Machine-learning estimates, not calculations

At the ML-estimated HSE06 level, an In–vacancy defect pair (In_Hf–Vac_Hf) in monoclinic hafnium oxide [P2_1/c] shows a pair binding energy for Fermi level at the host's own trapped hole's level (positive = bound) of 0.46 eV.

According to ML-HSE06, a Ga–Mg defect pair (Ga_C–Mg_Si) in 4H-silicon carbide (remark: shallow levels aren't counted) has a (-2/-1) charge transition level above the VBM of 2.16 eV.